| formula | space group | system | functional | remark | result |
|---|---|---|---|---|---|
| AlGaBaSe4 | P4/nbm | - | ML-r2SCAN and r2SCAN+rVV10 | - | electronic permittivity 5.15 |
| Mo4Al2O9 | C2/m | - | ML-DFT-r2SCAN | - | mean electron mass 3.0 m_e |
| Rh3Fe5Tl3AlMg3 | Cmcm | - | ML-DFT-r2SCAN | - | plasma frequency 3.11 eV |
| GaLu3 | P63/mmc | migration of the Ga interstitial, path: the easiest | ML-r2SCAN on a learned potential's paths | - | migration barrier 0.69 eV |
| Pd2Ba | Fd-3m | (331) slab | ML-DFT-r2SCAN | - | work function 2.58 eV |
| C8H3Cl3N2O2 | P-1 | - | ML-r2SCAN+rVV10 and HSE06 | - | electronic permittivity 3.17 |
| In2MnPdO6 | P21/c | - | ML-r2SCAN+U | - | hole mass 2.54 m_e |
| Ga7AlO12 | P-1 | interstitial N | an ML model of the study of a defect (r2SCAN, against HSE06's band edges) | further charges may be stable | defect's formation energy in mid-gap, under the growth that favours it 5.72 eV |